# A fitted model's guesses for possibly hypothetical materials (not simulated directly)

We ran an ML model of the study of adsorption in HSE06+D4 (starting from r2SCAN's structures) on a (100)-oriented NaCl-type zirconium monophosphide surface and found that its adsorption energy of H by HSE06+D4 is 0.43 eV.

When Na₃SrGe₃ (sodium strontium germanide) in P6₃/m, no. 176 is calculated with ML-r2SCAN, the bulk modulus is 26.4 GPa.

When the PbSnO₃/Sr₀.₅Pb₀.₅ZrO₃ heterojunction on Sr₀.₅Pb₀.₅ZrO₃(001) is calculated with an ML model of a dielectric-dependent hybrid + SOC (remark: this method failed a lab check), the electron barrier from the first layer into the second is 1.66 eV.

When Mn2ZnSe4O11 in Fdd2 is calculated with ML-r2SCAN, the mean electron effective mass is 2.68 m_e.